A fitted model's guesses for possibly hypothetical materials (not calculations):

formula	functional	remark	result
F-43m AlSb(110) on I41/amd GdVO4(110)	ML-r2SCAN+rVV10 with HSE06 band edges	4f levels left out	valence band offset Ev(AlSb) − Ev(GdVO4) 3.82 eV
SrZnF4 (001)/cubic CdS (100) junction	ML-r2SCAN+rVV10 with HSE06 band edges	-	valence band offset Ev(SrZnF4) − Ev(CdS) -3.96 eV
monoclinic HfZrO4 (001) [ferroelectric hafnia (100)]/Hf2N2S (0001) junction, fit 2	ML-r2SCAN+rVV10 with HSE06 band edges	-	valence band offset Ev(HfZrO4) − Ev(Hf2N2S) -2.46 eV
InSb (110)/SnO2 (110) junction	ML-r2SCAN+rVV10 with HSE06 band edges	-	valence band offset Ev(InSb) − Ev(SnO2) 3.07 eV
Ho2O2Se (0001)/AlP (100) junction	ML-r2SCAN+rVV10 with HSE06 band edges	4f levels left out	valence band offset Ev(Ho2O2Se) − Ev(AlP) -0.36 eV
ScAlN2 (010) [wurtzite (10-10)]/rhombohedral BaTiO3 (11-20) junction	ML-r2SCAN+rVV10 with HSE06 band edges	-	valence band offset Ev(ScAlN2) − Ev(BaTiO3) 2.27 eV
ZnO (10-10)/ZrCl2 (0001) junction, fit 2	ML-r2SCAN+rVV10 with HSE06 band edges	-	valence band offset Ev(ZnO) − Ev(ZrCl2) -2.09 eV
RbGeI3 (100)/PbSe (110) junction	ML-r2SCAN+rVV10 with HSE06 band edges	-	valence band offset Ev(RbGeI3) − Ev(PbSe) 0.52 eV
Fm-3m K2SnCl6(110) on Ia-3 Y2O3(110)	ML-r2SCAN+rVV10 with HSE06 band edges	-	valence band offset Ev(K2SnCl6) − Ev(Y2O3) -1.89 eV
P4mm BaTiO3(100) on P-42m AgIn5Se8(001)	ML-r2SCAN+rVV10 with HSE06 band edges	-	valence band offset Ev(BaTiO3) − Ev(AgIn5Se8) -0.72 eV
InS (100)/Cu2ZnGeTe4 (001) junction	ML-r2SCAN+rVV10 with HSE06 band edges	-	valence band offset Ev(InS) − Ev(Cu2ZnGeTe4) -1.68 eV
In2O3 (100)/BeSe (110) junction	ML-r2SCAN+rVV10 with HSE06 band edges	-	valence band offset Ev(In2O3) − Ev(BeSe) -2.00 eV
cubic C (111)/K2MgH4 (001) junction	ML-r2SCAN+rVV10 with HSE06 band edges	-	valence band offset Ev(C) − Ev(K2MgH4) 0.60 eV
SiC (110) (F-43m)/AgScSe2 (10-12) junction	ML-r2SCAN+rVV10 with HSE06 band edges	-	valence band offset Ev(SiC) − Ev(AgScSe2) -0.96 eV
Cu2O (110)/ZrCl2 (0001) junction, fit 2	ML-r2SCAN+rVV10 with HSE06 band edges	-	valence band offset Ev(Cu2O) − Ev(ZrCl2) -0.12 eV
Tm2O3 (110)/RbErS2 (0001) junction, fit 2	ML-r2SCAN+rVV10 with HSE06 band edges	4f levels left out	valence band offset Ev(Tm2O3) − Ev(RbErS2) -2.43 eV